Properties predicted by machine learning for materials that may not exist

Formula	Space group	Functional	Predicted least direct gap [eV]
CsThSe2Cl	P21/m	ML-r2SCAN+rVV10	3.01